Q: What does ML-HSE06 give for ZnLa2CaO5 in I4/mcm?
A: The estimated band gap is 4.5 eV.

Task: estimate the ML-HSE06 result for Fr3Zn4SbPtO4 in P1.
Answer: estimated band gap 1.8 eV

Task: estimate the ML-HSE06 result for Pd2KF4 in C2/c.
Answer: estimated band gap 1.9 eV

Task: estimate the ML-HSE06 result for PuNaF4 in P4/mmm.
Answer: estimated band gap 3.4 eV

Q: What does ML-HSE06 give for K3OsNb2O9 in P1?
A: The estimated band gap is 1.6 eV.

Q: What does ML-HSE06 give for Tl2K2RbCl5 in Immm?
A: The estimated band gap is 4.4 eV.

Q: What does ML-HSE06 give for Au2SiO5 in P2_1/c?
A: The estimated band gap is 2.8 eV.

Q: What does ML-HSE06 give for Ag18Rb6HI12Cl8F3 in Cm?
A: The estimated band gap is 2.5 eV.

Q: What does ML-HSE06 give for Ag5CaBaF12 in Pbcn?
A: The estimated band gap is 0.1 eV.

Task: estimate the ML-HSE06 result for YLi3N2 in P-3m1.
Answer: estimated band gap 2.7 eV

Q: What does ML-HSE06+D3 give for Ga5Bi3Se12 in Ia-3d?
A: The estimated band gap is 2.0 eV.

Q: What does ML-HSE06 give for Th2AsTe2 in P-3m1?
A: The estimated band gap is 0.0 eV.

Q: What does ML-HSE06 give for Ra2Ca3Ag5Se5F5 in Cmmm?
A: The estimated band gap is 1.8 eV.

Q: What does ML-HSE06 give for GeS2 in C2/c?
A: The estimated band gap is 3.0 eV.

Q: What does ML-HSE06 give for In3Be4Mg2K3Te12 in Cm?
A: The estimated band gap is 1.9 eV.

Q: What does ML-HSE06 give for Tl2Co(MoO4)2·6H2O in P2_1/c?
A: The estimated band gap is 4.0 eV.

Task: estimate the ML-HSE06 result for SmSb3Se6 in P21/m (remark: 4f levels left out).
Answer: estimated band gap 1.1 eV

Task: estimate the ML-PBE0 result for aluminum oxyfluoride (AlOF) in P2_1/c.
Answer: estimated band gap 8.0 eV

Q: What does ML-HSE06 give for Ga6In2Te3Se9 in Pm?
A: The estimated band gap is 1.8 eV.

Task: estimate the ML-HSE06 result for La6Sb2AsSe3 in C2/m.
Answer: estimated band gap 0.0 eV

Task: estimate the ML-HSE06 result for Se6Ge2Si in P-62m.
Answer: estimated band gap 1.5 eV

Task: estimate the ML-HSE06 result for Mg3Nb2VSb6O20 in P-1.
Answer: estimated band gap 2.5 eV

Task: estimate the ML-G0W0 with spin-orbit coupling result for InCa4NaS6 in C2/m.
Answer: estimated band gap 3.7 eV

Q: What does ML-HSE06 give for sodium hexafluoroaluminate (Na3AlF6) in C2?
A: The estimated band gap is 9.1 eV.

Task: estimate the ML-HSE06 result for TaZn3Mg12Te16 in Cc.
Answer: estimated band gap 1.2 eV

Q: What does ML-DD-r2SCANH with spin-orbit coupling give for Ru2YO6 in P-31m?
A: The estimated band gap is 1.1 eV.

Q: What does ML-HSE06 give for C2H6BaN8O4 in C2/c?
A: The estimated band gap is 5.2 eV.

Task: estimate the ML-HSE06 result for Hf2Zr7N10 in R-3m.
Answer: estimated band gap 0.0 eV

Task: estimate the ML-HSE06 result for Te2F2Cl2 in P1.
Answer: estimated band gap 1.7 eV

Q: What does ML-HSE06 give for AlNiPt6 in P4/mmm?
A: The estimated band gap is 0.0 eV.

Task: estimate the ML-HSE06 result for Na2VCO7P in P2_1.
Answer: estimated band gap 3.4 eV

Task: estimate the ML-HSE06 result for Rb2KEuI6 in P-3m1.
Answer: estimated band gap 0.7 eV